Rough figures, taken from calculations and perturbed at random

approximate hybrid DFT (HSE06) predicts that the vacancy–Hf complex (Va(Zr)–Hf(Zr)) in monoclinic zirconium dioxide (P21/c, #14) (remark: the host may rearrange around Hf_Zr–v_Zr(0); Hf_Zr–v_Zr can rearrange into a lower defect; the host may rearrange around v_Zr(0); v_Zr can rearrange into a lower defect) has a binding energy (positive if they attract) (between neutral defects) of 0.07 eV.
approximate hybrid DFT (HSE06) gives the Sn–Ga complex (Sn(Ge)–Ga(Ge)) in diamond-cubic germanium (Fd-3m, #227) a binding energy (positive if they attract) (between neutral defects) of -0.19 eV.
approximate hybrid DFT (HSE06) predicts that the Sb–P complex (Sb(Si)–P(Si)) in silicon-I has a binding energy (positive if they attract) (P_Si(+1) + Sb_Si(+1) → P_Si–Sb_Si(+2)) of -0.71 eV.
approximate hybrid DFT (HSE06) gives Si on Hf's site next to a vacancy of O in HfZrO4 (Pc) (an ordered alloy) a binding energy (positive if they attract) (Si_Hf(-1) + v_O(0) → Si_Hf–v_O(-1)) of 0.97 eV.
approximate hybrid DFT (HSE06) gives the vacancy–P complex (Va(O)–P(Si)) in hafnium silicate (HfSiO4) (I41/amd, #141) a binding energy (positive if they attract) (P_Si(-1) + v_O(0) → P_Si–v_O(-1)) of 1.34 eV.
approximate hybrid DFT (HSE06) gives the Zn–C complex (Zn(In)–C(P)) in cubic indium phosphide (F-43m, #216) a binding energy (positive if they attract) (C_P(-1) + Zn_In(-1) → C_P–Zn_In(-2)) of -1.09 eV.
approximate hybrid DFT (HSE06) gives In on Ga's site next to Sn on Ga's site in wurtzite GaN (P63mc) a binding energy (positive if they attract) (between neutral defects) of -0.69 eV.
approximate hybrid DFT (HSE06) predicts that the vacancy–N complex (Va(S)–N(S)) in 2H-molybdenum disulphide has a binding energy (positive if they attract) (Fermi level at the valence band's top) of 1.1 eV.